AgCd2AlS4 (I-42m)
functional: ML-r2SCAN
ion-clamped dielectric constant (r²SCAN): 5.4

Fr2Th3Ag4F18 (P-1)
functional: ML-r2SCAN
high-frequency relative permittivity: 2.6

Li8SnO6 (P-1)
functional: ML-r2SCAN
high-frequency relative permittivity: 3.0

KNa4CuO2Se (P4/mmm)
functional: ML-HSE06
high-frequency relative permittivity: 3.1

HfV2O6 (C2/m)
functional: ML-r²SCAN+U and HSE06
high-frequency relative permittivity: 4.2

NaBa4CuO4(MnO3)2 (I-42m)
functional: ML-r2SCAN
high-frequency relative permittivity: 4.5

LiAl(GeN2)2 (Pbcn)
functional: ML-r2SCAN
high-frequency relative permittivity: 4.7

calcium gallate (Fd-3m)
functional: ML-r2SCAN
high-frequency relative permittivity: 3.7